Q: What does ML-HSE06 + spin-orbit coupling give for Hg0.1875Cd0.8125S0.875Te0.125/InxGa1−xP (x = 0.9375), coherently strained to (001)-oriented InP (remark: this method failed a lab check)?
A: The electron barrier from the first layer into the second is 0.4 eV.

Task: estimate the ML-HSE06 + spin-orbit coupling result for InxGa1−xAs (x = 0.5)/In0.25Ga0.75As0.6875P0.3125, coherently strained to (001)-oriented InP (remark: this method failed a lab check).
Answer: electron barrier from the first layer into the second 0.2 eV